Li-Eu-Sn compound Li6Eu5Sn9 [Cmcm] | ML-r2SCAN meta-GGA | solar absorptance of an opaque sample: 53 %
gadolinium niobium oxide Gd3Nb4O3 [P2_1/m] | ML-r2SCAN meta-GGA | solar absorptance of an opaque sample: 46 %
ScBa2Ga [Fm-3m] | ML-r2SCAN meta-GGA | solar absorptance of an opaque sample: 44 %
lanthanum rhodium tin silicide La2Rh4SnSi3 [P-4m2] | ML-r2SCAN meta-GGA | solar absorptance of an opaque sample: 43 %
Hf-Zr-Zn compound HfZr6Zn5 [Immm] | ML-r2SCAN meta-GGA | solar absorptance of an opaque sample: 43 %
BaCaCu2 [Amm2] | ML-r2SCAN meta-GGA | solar absorptance of an opaque sample: 39 %
MnPd3Ag [P21/m] | ML-r2SCAN meta-GGA | solar absorptance of an opaque sample: 38 %
Cr6Cs5 [Cmmm] | ML-r2SCAN meta-GGA | solar absorptance of an opaque sample: 61 %
La-Ir-Sn compound La3Ir2Sn4 [C2/m] | ML-r2SCAN meta-GGA | solar absorptance of an opaque sample: 50 %
yttrium gold germanide YAu2Ge [Cmcm] | ML-r2SCAN meta-GGA | solar absorptance of an opaque sample: 46 %
Pt-Ag-Sn compound Pt3Ag2Sn2 [C2/m] | ML-r2SCAN meta-GGA | solar absorptance of an opaque sample: 37 %
Sm-Hf-Zr-Fe compound Sm2Hf2Zr2Fe5 [R-3m] | ML-r2SCAN meta-GGA | solar absorptance of an opaque sample: 43 %